ZrNi2Ga on diamond(111) by ML-r2SCAN -> interfacial energy σ 3.02 J/m^2
GdB6 contact on AlGaSb2(110) by ML-r2SCAN -> interfacial energy σ 0.93 J/m^2